Provenance: each value below was estimated by a machine-learned model emulating the named method, and none was calculated or measured. Some random noise has been added.

The ML-HSE06 result for the defect-defect binding energy of one Sc atom in an interstitial position and the O vacancy side by side in zircon, ZrSiO4 (remark: all defects neutral) is 2.0 eV.
At the ML-HSE06 level, the binding energy (drop in energy from two distant neutral defects to one neutral pair) for H occupying one Se site adjacent to a single Mo adatom in monolayer MoSe2 is 2.18 eV.
The ML-HSE06 prediction for the pair binding energy (neutral charge states, negative if unbound) of the 1NN complex of vanadium at a site normally held by Hf with Co on the Hf sublattice in polar orthorhombic HfO2 is 4.8 eV.
For the pair binding energy for the nearest-neighbour pair of an adsorbed Nb atom and substitutional Hf on the Te site in monolayer MoTe2 (remark: all defects neutral), the ML-HSE06 value is 0.7 eV.
At the ML-HSE06 level, the binding energy (separated minus paired, all defects neutral) for Si occupying one As site as a nearest neighbour of the La-on-Al substitution in AlAs is 0.17 eV.
The ML-HSE06 data give the neutral binding energy (referenced to the two isolated neutral defects, positive if pairing is favoured) for Sn on the Hf sublattice in the first coordination shell of a single Mo interstitial in monoclinic HfO2 as about 0.79 eV.
Property: neutral-pair binding energy (positive when the pair is more stable than its separate neutral parts); system: zinc-blende GaSb with one Ba atom in place of a host Ga atom sitting right next to substitutional Si on the Sb site; ML-HSE06 value: 0.6 eV.
If ML-HSE06 is used for a single Nb atom replacing Hf as a nearest neighbour of an extra Zr atom between lattice sites in monoclinic HfO2, the resulting neutral binding energy (referenced to the two isolated neutral defects, positive if pairing is favoured) is about 1.73 eV.
The ML-HSE06 result for the neutral-pair binding energy (positive when the pair is more stable than its separate neutral parts) of the Ba-on-Mo substitution directly beside Sc at an interstitial site in MoS2 (P63/mmc) is 2.3 eV.
The ML-HSE06 data give the defect-pair binding energy for a defect pair in 4H-SiC with the Zr_i defect next to the W interstitial (remark: all defects neutral) as 3.1 eV.
Based on ML-HSE06, the pair binding strength (energy by which the neutral pair lies below its separate neutral constituents) for the 1NN complex of an extra Nb atom between lattice sites with a single Au atom replacing Ge in GeO2 (P3121) is estimated at 7.59 eV.
